Properties predicted by machine learning (not first-principles results).

We ran ML-r²SCAN on TaSn$_{2}$/Ga$_{2}$AsSb(001) and found that its interface energy is 0.77 J/m². When OsO$_{2}$/Si(001) is calculated with ML-r²SCAN, the interface energy is -3.89 J/m². We ran ML-r²SCAN on ErZn12 on Ge(001) and found that its interface energy is 0.78 J/m². We ran ML-r²SCAN on ZrAg/BeTe(110) and found that its interface energy is -0.05 J/m².